Compound; Space group; System; Theory; Remark; Transition level above valence band (+1/0) [eV]
ZnP2; P43212; Zn-site vacancy (V_Zn); ML-HSE06 hybrid DFT; further charges may be stable; 0.30